| Formula | Symmetry | Functional | Modulus of rigidity (G) [GPa] |
|---|---|---|---|
| BaLa3Y2ScHfO12 | P-1 | ML-r2SCAN | 75 |
| Se2WO6 | C2/m | ML-r²SCAN+rVV10 | 26 |
| vanadium nickel antimonide (VNiSb2) | Pnma | ML-r2SCAN | 56 |
| intermetallic MgScTa5Mn5 | R32 | ML-r2SCAN | 69 |
| zirconium titanium boride (Zr2TiB6) | Pbam | ML-r2SCAN | 227 |
| Ca2RuAgNb | P4/mmm | ML-r2SCAN | 30 |
| intermetallic Mg3Au2In | Pbam | ML-r2SCAN | 25 |
| intermetallic Ba2MgGa2 | C2/m | ML-r2SCAN | 14 |